Estimates, from a fitted model

Each compound, then its ML-estimated high-frequency dielectric constant
Pm-3m H3P: 3.04
MgRh2Se4: 10.1
La2NH3: 7.0
Te0.06S0.94: 5.4
Ce2CaO4: 4.07
MnBi0.2Sb1.8Te4: 30.0
Dy2Ti2S7: 10.6
Al0.61In0.39N: 4.84
Cmcm SrZr0.3Hf0.7O3: 4.01
Sb1.9Bi0.1Te3: 48.2
molybdenum dinitride: 14.5
Pb2VO4: 5.2
Al0.56Sn0.009In0.021Ga0.41N: 4.54
CdBi4Pb2S8.2O0.8: 12.8
Y2VZnO6: 4.43
Pb1.83Mg0.23Nb1.77O6.39: 5.7
GaAsSeS3: 5.9
CuSO3: 3.42
AlGdF6: 1.96
MgMn2TlF7: 2.34
Pb1.83Mg1.08Nb0.92O6.39: 5.3
CaY2CoO6: 4.76
Sr12Li6Zr3I3N13: 5.2
KPr3YSc3S11: 6.3